Estimates, from a fitted model

# ML-estimated band gap [electron volts]; ML-estimated room-temperature thermal conductivity [W/(m K)]
Cs0.73K0.27PbI3 | 1.9 0.238
NNaNi | 0.72 10.3
ErRbTe2 | 2.4 1.59
NiCe2S4 | 1.1 1.47
BiI0.7Br0.3 | 0.16 0.55
Hg3Te2Br0.04Cl1.96 | 2.6 0.309
Lu3MnNbO12Si2 | 3.2 2.23
O6SSr2Zn | 5.6 2.12
SnRb0.04Te0.96Br | 1.5 0.60
Zn0.7Hg0.3Se | 1.3 1.47
Na0.96K0.04F | 10.9 10.4
GeNaPS4 | 2.8 1.34
Mg1.92Co0.08SnO4 | 3.8 7.7
Zn0.17Cd2.83As2 | 0.29 1.38
ClSmTe | 1.5 1.38
Ba3In2O9W | 3.4 3.33